Within ML-r²SCAN, Ag16Zn8Si7N28(AsN4) (#1) is found to have an energy of formation of -0.04 eV/atom.

the interface of GaAs0.125Sb0.875 with In0.375Al0.625As0.625Sb0.375, coherently strained to (001)-oriented InP was studied in ML-HSE06 with spin–orbit coupling (remark: this method failed a lab check), where its electron barrier from the first layer into the second equals 0.04 eV.

Within ML-r2SCAN+rVV10, amorphous Si31.7Ca3.9B3.1O39.8N21.4 (remark: a learned potential made the glass) is found to have a formation energy of -2.23 eV/atom.

Within an ML model of a dielectric-dependent hybrid with spin–orbit coupling, the interface of β-Ga2O3 with β-Al0.25Ga1.75O3, coherently strained to (010)-oriented β-In0.5Ga1.5O3 (remark: this method failed a lab check) is found to have a hole barrier from the first layer into the second of -0.02 eV.

Within ML-HSE06, Ca2ScTaTiTe2O12 (P42nm) is found to have an electronic permittivity of 4.33.

GdCo2In (Pmma) was studied in ML-r²SCAN, where its shear modulus equals 42.1 GPa.

Within ML-r2SCAN+rVV10, SrCuGaP2 (#14) is found to have a hole mass of 0.44 m_e.

Within ML-r2SCAN+rVV10, the (0001) surface of Cd2HgBr6 (P-31m) is found to have an ionization energy of 7.37 eV.

Within ML-r2SCAN+rVV10, LiScCl4 (#10) is found to have a hole mass of 1.84 m_e.

Within ML-r2SCAN with HSE06 band edges, the F(O) defect in calcium molybdate (CaMoO4) (#13) (in the growth that favours it most) (remark: further charges may be stable) is found to have a formation energy with Fermi level in mid gap of -0.43 eV.

a film of Pm-3m VTc(111) on Pm-3m TaIr3(100), lattice match 2 was studied in ML-r2SCAN+rVV10 (remark: this method failed a lab check), where its work of separation equals 5.81 J/m².

the Al(111)–MgF2(110) (rutile structure) interface was studied in ML-r2SCAN+rVV10 with HSE06 band edges, where its electron barrier equals 2.19 eV.

Within an ML model of a dielectric-dependent hybrid with spin–orbit coupling, the interface of β-Al0.25In0.5Ga1.25O3 with β-Al1.25In0.5Ga0.25O3, coherently strained to (001)-oriented β-AlGaO3 (remark: this method failed a lab check) is found to have an electron barrier from the first layer into the second of 0.66 eV.

Within ML-r2SCANh, Na3LiFe4O12 (R-3) is found to have an energy of formation of -1.45 eV/atom.

The (Ga_Ca + Ca_Ga) defect complex in Ca2Ga5Ge (#6) (charge: 0) was studied in ML-r²SCAN, where its energy to exchange two nearby atoms equals 1.93 eV.

Within ML-r2SCAN+rVV10, CHN5O2 (#4) is found to have a shear modulus of 7.7 GPa.

Within ML-r²SCAN, niobium dissolved at low concentration in bcc chromium is found to have a heat of solution from its element of 0.77 eV.

The v(Ge) (q = 0) defect in VCuGe (#139) (Ge-rich) was studied in ML-r²SCAN, where its defect formation energy equals 1.99 eV.

Within an ML model of a dielectric-dependent hybrid with spin–orbit coupling, the interface of BiGaO3 with NaTaO3, coherently strained to (001)-oriented SrTiO3 (remark: this method failed a lab check) is found to have an electron barrier from the first layer into the second of 0.14 eV.

amorphous Si28.9Sc5.5La4.7O36.5N24.4 was studied in ML-HSE06 (remark: a learned potential made the glass), where its predicted gap with tail states equals 4.27 eV.

Within ML-r²SCAN, La5HfP4 (1 0 0) (#12) is found to have a work function of 2.79 eV.

Cu2NiMoO6 (#24) was studied in ML-HSE06, on the structure from r2SCAN+U, where its electronic permittivity in HSE06 equals 4.99.

A neutral Ag vacancy in Ag4Au5 (I4/mmm) (Ag-rich) was studied in ML-r²SCAN, where its defect formation energy equals 0.68 eV.

V3Fe2Ru2 (#166) was studied in ML-r²SCAN, where its shear modulus equals 102 GPa.

Within ML-r²SCAN, SrAgIn3 (#63) (remark: without LO-TO splitting) is found to have a top optical phonon of 165 cm-1.

Within ML-r²SCAN, Mn4AlCrSn2N2 (Amm2) is found to have a plasma frequency of 2.81 eV.

AgGaCr2O8 (#147) was studied in ML-r²SCAN, where its hole mass equals 7.9 m_e.

TiRu2P3 (#11) was studied in ML-r²SCAN, where its energy of formation equals -0.76 eV/atom.

amorphous As63Al37 oxynitride with 20% N was studied in ML-r²SCAN (remark: a learned potential made the glass), where its predicted gap with tail states equals 2.84 eV.

CoNiSb (#63) was studied in ML-r²SCAN, where its predicted band gap equals 0.00 eV.

Within ML-HSE06 with spin–orbit coupling, the interface of GaAs0.25Sb0.75 with Al0.625Ga0.375As0.375Sb0.625, coherently strained to (001)-oriented InP (remark: this method failed a lab check) is found to have an electron barrier from the first layer into the second of 0.36 eV.

LiLa2Y2HfGe6 (#63) was studied in ML-r²SCAN, where its bulk modulus equals 79 GPa.